According to ML-r²SCAN, PtSrGe3 [I4mm] has a resistivity at 300 K of 21 μΩ cm.
At the ML-r²SCAN+rVV10 with HSE06 band edges level, the Fm-3m LiCl(100)/I4/mmm Bi2O2Te(112) interface shows a valence offset (film less substrate) of -3.0 eV.
At the ML-r²SCAN level, Ag4Cu5Pd4Sr [I4/mcm] shows a predicted band gap of 0.0 eV.
At the ML-r²SCAN level, Y3S4 [C2/m] (remark: without LO-TO splitting) shows a top optical phonon of 310 cm⁻¹.
At the ML-r²SCAN+rVV10 level, PbSnAs [P-3] shows a plasma frequency of 2.1 eV.
According to ML-r²SCAN+rVV10, P63/mmc Ti2BC(0001) with an I41/amd YSi2(103) overlayer (remark: this method failed a lab check) has a work of separation of 3.6 J/m².
According to ML-r²SCAN+rVV10 with HSE06 band edges, the P-3m1 SrMg2As2(10-11)/F-43m ZnS(110) interface has a valence offset (film less substrate) of 1.4 eV.
At the ML-r²SCAN level, the (101) surface of Zr6PdIn [I4/mmm] shows a work function of 3.6 eV.
According to ML-r²SCAN, a WRh3 contact on diamond(001) has an interface energy of 4.3 J/m².
At the ML-r²SCAN level, a neutral lanthanum vacancy defect (Vac_La) in LaTeO [P21/m] (La-rich) shows a defect formation energy of 7.8 eV.
According to ML-r²SCAN, a-SiO2/(Sc,Zr)Ox/a-HfO2 (Sc:Zr = 50:50 in the interlayer) (remark: a learned potential made the glass; this method failed a lab check; the HfO2 is largely crystalline) has a threshold shift of -0.09 V.
At the ML-r²SCAN+rVV10 level, Na(CH4ON2)F·H2O [C2] shows a predicted band gap of 5.5 eV.
At the ML-r²SCAN level, a-Fe77Nb14Al9 (remark: a learned potential made the glass; the modulus is about 15% above a fully relaxed glass's) shows a Young's modulus of 139 GPa.
At the ML-r²SCAN level, largely disordered Sc3Zr on amorphous Al2O3 with 7 O/nm² between them (remark: a learned potential made the glass) shows a unrelaxed work of separation of 2.9 J/m².
According to ML-r²SCAN with HSE06's shift, a-Sb47Te30In23 (remark: a learned potential made the glass; this method failed a lab check) has a predicted Tauc gap of 0.3 eV.
According to ML-r²SCAN, from the Fermi surface, W2LaBa [Pm-3m] has a mean plasma frequency of 4.0 eV.
At the ML-r²SCAN level, CrMn4Se5 [Cm] shows an energy of formation of -0.8 eV per atom.
According to ML-r²SCAN, Pd3Zn2MnBa4 [Pm] has a plasma frequency of 2.0 eV.
According to ML-r²SCAN, the (311) surface of Pt5Al2 [C2/c] has a surface energy of 1.7 J/m².
At the ML-HSE06 level, SnGe4O9 [C2] shows an electronic permittivity of 3.6.
At the ML-r²SCAN level, an Au3Zr/a-Al2O3 gate stack, with 7 interfacial O atoms per nm² (remark: a learned potential made the glass) shows a unrelaxed work of separation of 3.5 J/m².
At the ML-LDA level, the (110) surface of CaAg [Pm-3m] shows a work function of 3.1 eV.
According to an ML model of a dielectric-dependent hybrid + spin-orbit coupling, PbTi0.25Ge0.75O3/PbHf0.25Ti0.75O3 on CaZrO3(001) (remark: this method failed a lab check) has a hole barrier from the first layer into the second of -0.2 eV.
According to ML-r²SCAN with HSE06 band edges, boron in an interstitial position (B_i) in iridium diphosphide [P21/c] (in the growth that favours it most) (remark: further charges may be stable) has a formation energy with Fermi level in mid gap of 3.9 eV.